Machine-learning estimates, not calculations

Q: What does estimated r2SCAN+rVV10 give for the LiPd(0001) (P-6m2)/MgSiN2(100) (Pna2_1) interface (remark: this method failed a lab check: work of separation)?
A: The ideal work of separation is 2 J m⁻².